Surrogate-model predictions

formula, case, method, binding energy (isolated defects minus complex) for Ba_{Zr} (q = -2) + Ga_{Zr} (q = -1) → (Ba_{Zr}–Ga_{Zr}) (q = -3) [eV]
monoclinic ZrO2, complex of zirconium-site gallium and zirconium-site barium, estimated HSE06, 0.41